Surrogate-model predictions

[ML-estimated r²SCAN+rVV10] cubic Ir(111)/cubic Co2MnGa(111) interface: work of separation = 5.4 J/m²
[ML-estimated r²SCAN+rVV10] cubic ZrIr3(111)/cubic ZrRh3(110) interface: work of separation = 4.4 J/m²
[ML-estimated r²SCAN+rVV10] body-centered cubic Mo(100)/tetragonal TaRu(110) interface: work of separation = 5.3 J/m²
[ML-estimated r²SCAN+rVV10] interface between CuZn(110) and TiSi(001) (FeB structure) (remark: this method has passed no lab check, and failed one on pairs that react): work of separation = 2.7 J/m²
[ML-estimated r²SCAN+rVV10] B2 HoHg(100)/cubic CaS(100) interface (remark: this method failed a lab check: work of separation): work of separation = 1 J/m²
[ML-estimated r²SCAN+rVV10] cubic Fe(100)/hexagonal CuS(0001) interface: work of separation = 3.2 J/m²
[ML-estimated r²SCAN+rVV10] cubic MgRh2O4(110)/rhombohedral perovskite CsGeI3(11-20) interface: work of separation = 2 J/m²
[ML-estimated r²SCAN+rVV10] cubic ScPt(110)/monoclinic Nb2Se(001) interface: work of separation = 1.6 J/m²
[ML-estimated r²SCAN+rVV10] cubic PdCu3(100)/t-ZrO2(101) interface (remark: this method failed a lab check: work of separation): work of separation = 1.2 J/m²
[ML-estimated r²SCAN+rVV10] orthorhombic Ag3AsS4(010)/cubic CdF2(111) interface: work of separation = 0.5 J/m²
[ML-estimated r²SCAN+rVV10] orthorhombic LaYO3(001)/cubic SnF3(110) interface: work of separation = 1.3 J/m²
[ML-estimated r²SCAN+rVV10] Pnnm Pd2B(010) on Pm-3m TiRe(100): work of separation = 4.5 J/m²
[ML-estimated r²SCAN+rVV10] full-Heusler Co2MnGe(100)/tetragonal LaOBr(001) interface (remark: this method failed a lab check: work of separation): work of separation = 0.8 J/m²
[ML-estimated r²SCAN+rVV10] Fm-3m TbAs(100) on P4/mmm Sr2Nb5O9(001): work of separation = 1.8 J/m²
[ML-estimated r²SCAN+rVV10] C2/c V2Se9(110) on C2/m AlNbO4(001): work of separation = 0.2 J/m²
[ML-estimated r²SCAN+rVV10] rhombohedral Bi2Se3(0001)/tetragonal LiOH(001) interface: work of separation = 0.2 J/m²
[ML-estimated r²SCAN+rVV10] interface between Be(0001) and Ta-terminated TaN(10−11) (tungsten carbide structure) (remark: this method has passed no lab check, and failed one on pairs that react): work of separation = 4 J/m²
[ML-estimated r²SCAN+rVV10] orthorhombic NbB(001)/hexagonal BaAgP(10-12) interface (remark: this method failed a lab check: work of separation): work of separation = 2.1 J/m²
[ML-estimated r²SCAN+rVV10] I4/mcm CuAl2(110) on Fddd RuAl2(101) (remark: this method failed a lab check: work of separation): work of separation = 2.9 J/m²
[ML-estimated r²SCAN+rVV10] trigonal La2O2S(0001)/NaCl-type KI(100) interface: work of separation = 0.3 J/m²
[ML-estimated r²SCAN+rVV10] I4/mcm RbN3(101) on Immm LiC(101): work of separation = 0.4 J/m²
[ML-estimated r²SCAN+rVV10] 3C-Ag(100)/half-Heusler TaRuSb(110) interface (remark: this method failed a lab check: work of separation): work of separation = 2.3 J/m²
[ML-estimated r²SCAN+rVV10] P-3m1 PtSe2(0001) on Fd-3m Bi2Ru2O7(111): work of separation = 0.9 J/m²
[ML-estimated r²SCAN+rVV10] interface between Ca(111) and Nb-terminated NbB2(0001) (aluminium diboride structure) (remark: this method has passed no lab check, and failed one on pairs that react): work of separation = 2.1 J/m²
[ML-estimated r²SCAN+rVV10] hexagonal MnAs(10-10)/tetragonal CaHCl(001) interface (remark: this method failed a lab check: work of separation): work of separation = 0.3 J/m²
[ML-estimated r²SCAN+rVV10] cubic SrTl(110)/cubic PtAl(110) interface: work of separation = 2.3 J/m²
[ML-estimated r²SCAN+rVV10] hexagonal GaN(10-10)/trigonal Mg3Sb2(10-11) interface: work of separation = 1.4 J/m²
[ML-estimated r²SCAN+rVV10] B32 LiGa(110)/rhombohedral KSmS2(10-14) interface (remark: this method failed a lab check: work of separation): work of separation = 0.6 J/m²
[ML-estimated r²SCAN+rVV10] P6/mmm ZrB2(10-11) on Fm-3m KBr(110) (remark: this method failed a lab check: work of separation): work of separation = 0.6 J/m²
[ML-estimated r²SCAN+rVV10] orthorhombic Rb2PtS2(011)/rhombohedral NaInSe2(10-11) interface: work of separation = 0.5 J/m²
[ML-estimated r²SCAN+rVV10] γ-Ni(111)/Cu3Au-type NbIr3(110) interface: work of separation = 4.5 J/m²
[ML-estimated r²SCAN+rVV10] face-centered cubic Pt(111)/rhombohedral RbErO2(0001) interface (remark: this method failed a lab check: work of separation): work of separation = 0.6 J/m²